A fitted model's guesses for known or invented materials (not calculations).

| compound | symmetry | functional | electron density-of-states effective mass [m0] |
|---|---|---|---|
| C16H15N3O4 | P-1 | ML-r2SCAN+rVV10 | 8.3 |
| CaLaCuS3 | Cmcm | ML-DFT (r2SCAN) | 0.93 |